Rough figures, taken from calculations and perturbed at random

{"compound": "monoclinic HfO2", "system": "nearest-neighbour pair of substitutional La on the Hf site and the S_O substitutional defect", "method": "approximate HSE06", "remark": "the host may rearrange around La_Hf–S_O(+7); La_Hf–S_O(+7) may not be converged; La_Hf–S_O(+5) may not be converged; the host may rearrange around La_Hf–S_O(+5); a level of La_Hf–S_O may be missing", "transition level above valence band (+7/+5) [eV]": 0.23}